ML estimates for materials that may not exist (not simulated directly)

Compound, Symmetry, Case, Method, Remark, Result
amorphous GeSeS (atomic ratio Ge:Se:S = 20:13:67), -, -, an ML model of a learned potential, -, density 2.51 g/cm³
Rh alloyed with Sn (T = 700 K), -, -, ML-r2SCAN, -, free energy of segregation to grain boundaries -0.53 eV
monolayer ZrSe3 on Hf(0001), -, -, ML-r²SCAN+rVV10, -, unrelaxed work of separation 4.52 J/m²
scandium zirconium nitride ScZr2N2, "R-3m, no. 166", "neutral nitrogen monovacancy, N-rich", ML-r²SCAN+rVV10, -, formation energy 4.45 eV
CsNa5B6O12, "C2, no. 5", -, ML-r2SCAN, -, bulk modulus 45.5 GPa
GaN(000-1) contacted by Y3Si5, -, -, ML-r2SCAN, -, interface energy 0.26 J/m²
Na2Li2V2CuNiO8, Cm, -, ML-r²SCAN+U, -, hole mass 7.8 m_e
"amorphous Lu–Hf–Al–O (19.8 at.% Lu, 9.5 at.% Hf, 8.8 at.% Al and 61.9 at.% O)", -, -, ML-r²SCAN+rVV10, a learned potential made the glass, formation energy -3.64 eV/atom
KNb3O12Te2, "Pbcm, no. 57", -, ML-r2SCAN, -, hole mass 5.1 m_e
amorphous GeSiSe (atomic ratio Ge:Si:Se = 40:11:49), -, -, ML-r²SCAN+rVV10, a learned potential made the glass, formation energy -0.16 eV/atom
sodium platinum sulfide Na2PtS2, "Cmc21, no. 36", -, ML-r2SCAN, without LO-TO splitting, highest zone-center phonon 343 cm-1
VHfN2, P-3m1, -, ML-r2SCAN, -, shear modulus 150 GPa